Estimates, from a fitted model

# ML-estimated band-gap energy [eV]; ML-estimated shear modulus [GPa]; ML-estimated melting point [kelvin]
P3̄1m CaCu₀.₈₅Ag₀.₁₅Se₂ 1.14 20.9 1200
AgGd(WO₄)₂ 3.53 38.5 1400
Fd-3m Pr2Ru1.95C0.05O7 0.29 73 1900
VGeIr 0.85 70 1800
Ho(IO₃)₃ 4.19 23.1 910
CsAsPbO4 3.93 15.6 1100
Cu2Zn0.63Cd0.37SnS4 1.42 27.3 1200
Cs₃Sb₁.₀₅Bi₀.₉₅Cl₉ 2.81 7.8 890
Pb₀.₈₁Sr₀.₁₉S 1.18 28.9 1300
K3Sb3(BO6)2 3.79 50.1 1500
Cu₃Zn₂Cr₃S₈ 1.57 36.4 1400
TbB₂BrO₄ 5.47 38.8 1400
SnZr0.6Ti0.4Se3 0.79 18.4 1200
KSrCClO₃ 6.19 19.7 1300
P₀.₃₂N₀.₆₈ 3.75 113 1000
SrSn₀.₄Al₀.₆O₃ 4.70 101 2100
Rb₂Be₃Zn₃S₇ 4.21 25.9 1400
TlIn₀.₈Pb₀.₂Te₂.₀₄ 0.74 13.8 920
ordered ZnTe₀.₆₂₅Se₀.₃₇₅ 2.21 25.9 1600
BAlCl₄ 5.96 5.2 390
Cu2SrSnS2.24Se1.76 1.78 22.8 1100
RbZn₂BCl₂Se₃ 4.19 9.6 840
Cmcm CsFe₂Cu₃S₅ 0.84 20.0 1100
Bi₄Br₃O₄F 2.82 25.5 920
AlSe₀.₁₇Te₀.₈₃ 1.94 17.6 1200
Co₆O₁₂SeZn₄ 2.71 50 1600
cesium hexabromoselenate 2.19 7.1 900
CaV₈In₂O₂₄ 2.43 24.8 1200
CsTe₂Br₅ 2.05 6.4 600
Cu₀.₄Sr₁.₆ZnWO₆ 2.67 52 1800
ScSbS3 1.48 21.7 1200
CsK₂Br₃ 6.93 7.1 930